N4OTa2Ti (Cmcm), Fe at the Ti position / an ML model of the study of a defect (r²SCAN, against HSE06's band edges) (remark: further charges may be stable) / defect formation energy E_f (E_F at midgap, most favorable chemical potentials) 1.91 eV
AlCu5Pt6 (Cmmm), (010) face / ML-r²SCAN+rVV10 / E_surf 2.29 J m-2
InSc (P-3) / ML-r²SCAN / modulus of rigidity (G) 33.1 GPa
Hf on Ge(110) / ML-r²SCAN with HSE06 band edges (remark: this method failed a lab check) / Schottky barrier height for electrons 0.54 eV